About these data: all values are estimated by a machine-learned model of the named method and are neither calculated nor measured. Some random noise has been added.

Turning to the Ir (111)/CeO2 (111) (fluorite type) stack with boron at a dose of 5.6e14 cm^-2 between the layers (remark: not checked against measurements), the ML-estimated DFT-r2SCAN work of separation after relaxation amounts to 2.10 J/m2.
For the work of separation for the Nb (110)/Nb2O5 (111) (B-type pentoxide type) boundary decorated with an amount of chlorine equivalent to 0.54 ML (remark: not checked against measurements), the ML-estimated DFT-r2SCAN value is 0.0 J/m2.
The ML-estimated DFT-HSE06 data give the association energy for neutral defects (isolated defects minus complex) for a vacancy–Sb defect pair (V_Mo–Sb_S) in molybdenite (MoS2) (P6_3/mmc, #194) as 1.51 eV.
At the ML-estimated DFT-HSE06 level, the total vacancy-dopant binding energy for a vacant site bordered by two As and one C in substitutional positions in diamond cubic Si (Fd-3m) (remark: all defects neutral) is 3.9 eV.
For the $\mathrm{Ca_{Si}}$-$\mathrm{O_{Si}}$ complex in zinc blende Si$_{0.5}$Ge$_{0.5}$ (F$\bar{4}$3m, an ordered alloy), the ML-estimated DFT-HSE06 pairing energy for neutral defects (positive = bound) is 2.88 eV.
